Approximate values from a learned model for real and hypothetical materials (not simulated directly):

Crystal	Space group	Theory	Result
Hf3Al10Pd2Ru11Rh9	No. 160	ML-r2SCAN meta-GGA	energy of cohesion 5.92 eV/atom
HfZr7SbAuC4	No. 69	ML-r2SCAN meta-GGA	spectral reflectance R(λ) at 650 nm 51.2 %
Au-Mg-Pd-Ga compound Au2MgPd3Ga4	No. 189	ML-r2SCAN meta-GGA	Im ε_inter at ħω = 5 eV 5.97
Ti3Ga4Al	P-3m1	ML-r2SCAN meta-GGA	worst-axis ρ0λ 28.9 ×10⁻¹⁶ Ω m²
Cs4ThMg2BrCl9	P-1	ML-r2SCAN meta-GGA	maximum phonon wavenumber 327 cm⁻¹
ZnFeSbO6	No. 163	ML-r2SCAN+U	electron effective mass in the ab plane 2.64 m₀
Y-Cu-Ga compound Y2CuGa	No. 38	ML-r2SCAN+rVV10	energy of cohesion 4.43 eV/atom
Sc-Fe-Rh compound Sc3FeRh2	No. 65	ML-r2SCAN meta-GGA	universal anisotropy 0.079